Estimates, from a fitted model

For each compound: ML-estimated formation enthalpy [eV/atom]; ML-estimated bulk modulus [GPa]; ML-estimated linear thermal expansion coefficient [ppm/°C]
Mo0.6Pt3.4, -0.14 280 8.6
AuMo11, 0.06 260 7.1
Ca2KHoF8, -4.14 66 18.3
SePb5O8, -1.12 40 21.8
RbLuF4, -3.94 49 17.6
Ga3YO6, -2.69 160 7.4
Li2MgBr2O, -2.15 41 29.6
Rb2PbBr6 (Fm-3m), -1.31 13 38.7